Surrogate-model predictions

[surrogate hybrid DFT (HSE06)] fluorite calcium difluoride, substitutional oxygen on the fluorine site neighboring substitutional zirconium on the calcium site (remark: shallow levels aren't counted): triple donor level (+2/+3) above E_v = 1.13 eV
[ML-DFT (r2SCAN)] GaSb (F-43m), W migration by the interstitial mechanism, zinc-blende, charge 0: migration barrier = 0.93 eV
[ML-estimated hybrid DFT (HSE06)] monoclinic HfO2 (P21/c), As on O's site next to interstitial F (remark: shallow levels aren't counted): double donor level (+1/+2) below E_c = 3.29 eV
[ML-hybrid DFT (HSE06)] monoclinic zirconium(IV) oxide (No. 14), substitutional barium on the zirconium site neighboring substitutional gallium on the zirconium site (remark: shallow levels aren't counted): acceptor ionization energy (−1/0) = 0.84 eV
[ML-estimated hybrid DFT (HSE06)] monoclinic gallium sesquioxide, substitutional sodium on the gallium site neighboring an oxygen self-interstitial: E_b (energy cost of separating the pair) for Na_{Ga}⁰ + Oᵢ⁺¹ -> (Na_{Ga}–Oᵢ)⁺¹ = 1.59 eV
[estimated hybrid DFT (HSE06)] ZnSe (zinc monoselenide), substitutional carbon on the selenium site neighboring substitutional nickel on the zinc site: E_b (energy cost of separating the pair) for neutral defects = 0.59 eV
[ML-estimated hybrid DFT (HSE06)] α-SnO (P4/nmm), Ge on Sn's site next to a vacancy of Sn (remark: shallow levels aren't counted): double acceptor level (−2/−1) above E_v = 0.17 eV
[ML-hybrid DFT (HSE06)] anatase titanium(IV) oxide (No. 141), substitutional magnesium on the titanium site neighboring substitutional nickel on the titanium site: E_b (energy cost of separating the pair) for Mg_{Ti}⁻² + Ni_{Ti}⁻² -> (Mg_{Ti}–Ni_{Ti})⁻⁴ = -0.3 eV
[surrogate hybrid DFT (HSE06)] A-type lanthanum sesquioxide, substitutional aluminum on the lanthanum site neighboring substitutional manganese on the lanthanum site (remark: shallow levels aren't counted): triple acceptor level (−3/−2) above E_v = 4.9 eV
[ML-predicted hybrid DFT (HSE06)] wurtzite AlN (P63mc), In on Al's site next to a vacancy of Al: E_b (energy cost of separating the pair) for In_{Al}⁰ + V_{Al}⁺¹ -> (In_{Al}–V_{Al})⁺¹ = 0.01 eV
[ML-predicted hybrid DFT (HSE06)] 3C-carborundum (No. 216), diffusion of the O_{Si}-V_{Si} complex, doubly positive: migration barrier = 7.36 eV
[ML-predicted hybrid DFT (HSE06)] ZnO (zinc monoxide), substitutional carbon on the zinc site neighboring substitutional sodium on the zinc site: E_b (energy cost of separating the pair) for C_{Zn}⁺² + Na_{Zn}⁻¹ -> (C_{Zn}–Na_{Zn})⁺¹ = 1.41 eV